Machine-learning estimates for real and hypothetical materials (not simulated directly)

Task: estimate the ML-HSE06 result for Mg2SnO4 (space group #62).
Answer: formation energy from the elements -2.19 eV atom⁻¹

Task: estimate the ML-r2SCAN+rVV10 result for Cs2GeOS2 (space group #12).
Answer: formation energy from the elements -1.45 eV atom⁻¹

Task: estimate the ML-r2SCAN result for FeGe4Sb8Au3 (space group #55).
Answer: formation energy from the elements 0.07 eV atom⁻¹

Q: What does ML-r2SCAN give for CaSnV2O8 (space group #12)?
A: The formation energy from the elements is -2.57 eV atom⁻¹.

Task: estimate the ML-r2SCAN result for SrTaNbRh2 (space group #119).
Answer: formation energy from the elements -0.37 eV atom⁻¹

Q: What does ML-r2SCAN+rVV10 give for CaCN2 (space group R-3m)?
A: The formation energy from the elements is -1.08 eV atom⁻¹.

Task: estimate the ML-r2SCAN+U result for Ba2CrNbO6 (space group #194).
Answer: formation energy from the elements -3.09 eV atom⁻¹

Task: estimate the ML-r2SCAN result for Mg2Tl2VPt9 (space group #193).
Answer: formation energy from the elements -0.45 eV atom⁻¹

Task: estimate the ML-r2SCANh result for Ca2NbO4Cl (space group Pbcm).
Answer: formation energy from the elements -3.17 eV atom⁻¹

Q: What does ML-r2SCAN give for Y4Cu22Si4Ni2Pt3Au (space group P-4m2)?
A: The formation energy from the elements is -0.35 eV atom⁻¹.

Task: estimate the ML-r2SCAN result for TlCu6S4 (space group I4/mmm).
Answer: formation energy from the elements -0.22 eV atom⁻¹

Task: estimate the ML-r2SCAN+U result for SrSc2Fe2O7 (space group #139).
Answer: formation energy from the elements -2.87 eV atom⁻¹

Q: What does ML-r2SCAN give for Cu2CdGeTe2S2 (space group #31)?
A: The formation energy from the elements is -0.34 eV atom⁻¹.

Task: estimate the ML-r2SCAN+rVV10 result for Ca2ZnBi2 (space group #36).
Answer: formation energy from the elements -0.77 eV atom⁻¹

Task: estimate the ML-r2SCAN result for Sc2TaNi3Sn4MoIr (space group #1).
Answer: formation energy from the elements -0.48 eV atom⁻¹

Q: What does ML-r2SCAN give for MnCrS4 (space group #6)?
A: The formation energy from the elements is -0.76 eV atom⁻¹.

Q: What does ML-r2SCAN give for Li2MgSiSe4 (space group #8)?
A: The formation energy from the elements is -1.11 eV atom⁻¹.

Q: What does ML-r2SCAN give for Ta2TiVSn4W14 (space group P-3)?
A: The formation energy from the elements is 0.04 eV atom⁻¹.

Q: What does ML-r2SCAN+rVV10 give for C8H6BrN (space group #2)?
A: The formation energy from the elements is 0.03 eV atom⁻¹.

Task: estimate the ML-r2SCAN result for Sm2Ga2Se (space group #166).
Answer: formation energy from the elements -1.35 eV atom⁻¹

Q: What does ML-r2SCAN give for CaCu7 (space group #225)?
A: The formation energy from the elements is 0.11 eV atom⁻¹.

Task: estimate the ML-r2SCAN+U result for Li2BiOsO6 (space group R3).
Answer: formation energy from the elements -1.50 eV atom⁻¹

Q: What does ML-r2SCAN give for GdPdSn (space group #62)?
A: The formation energy from the elements is -0.95 eV atom⁻¹.

Q: What does ML-r2SCAN give for SrTmO2 (space group #164)?
A: The formation energy from the elements is -3.13 eV atom⁻¹.